Estimated by a model fitted to DFT

## Fm-3m Co(110) on P41212 SiO2(100)
surrogate r²SCAN+rVV10 results
remark: this method failed a lab check: work of separation
work per unit area to separate the interface into two free surfaces: 2.5 J/m^2

## P-3m1 SiTe2(0001) covered by I4/mmm HfH2(101)
surrogate r²SCAN+rVV10 results
work per unit area to separate the interface into two free surfaces: 1.6 J/m^2

## P63/mmc Nd(0001) on Cmcm CsCuO(010)
surrogate r²SCAN+rVV10 results
remark: this method failed a lab check: work of separation
work per unit area to separate the interface into two free surfaces: 0.4 J/m^2

## Fm-3m VN(100) on Pnma SrRuO3(010)
surrogate r²SCAN+rVV10 results
work per unit area to separate the interface into two free surfaces: 3.7 J/m^2

## R-3m Bi2Te3(0001) covered by Fm-3m Ir(110)
surrogate r²SCAN+rVV10 results
remark: this method failed a lab check: work of separation
work per unit area to separate the interface into two free surfaces: 2.2 J/m^2

## I4/mcm Hf2Si(101) covered by Fd-3m LaRh2(100)
surrogate r²SCAN+rVV10 results
work per unit area to separate the interface into two free surfaces: 4 J/m^2

## Pnma PtGe(101) on R-3m GeSb2Te4(0001)
surrogate r²SCAN+rVV10 results
remark: this method failed a lab check: work of separation
work per unit area to separate the interface into two free surfaces: 0.9 J/m^2

## P42/mnm Ti2N(210) covered by P63/mmc Os(0001)
surrogate r²SCAN+rVV10 results
work per unit area to separate the interface into two free surfaces: 4.8 J/m^2

## Fm-3m SrS(100) on I4/mmm Na4OI2(001)
surrogate r²SCAN+rVV10 results
work per unit area to separate the interface into two free surfaces: 0.2 J/m^2

## P-6m2 WC(10-10) covered by I4/mcm Ta2Ni(110)
surrogate r²SCAN+rVV10 results
work per unit area to separate the interface into two free surfaces: 5.9 J/m^2

## C2/c Nb2O5(100) covered by Pnma Ni2Si(001)
surrogate r²SCAN+rVV10 results
remark: this method failed a lab check: work of separation
work per unit area to separate the interface into two free surfaces: 1.3 J/m^2

## R-3m CsICl2(01-12) on P63/mmc Zr2N2S(0001)
surrogate r²SCAN+rVV10 results
work per unit area to separate the interface into two free surfaces: 0.3 J/m^2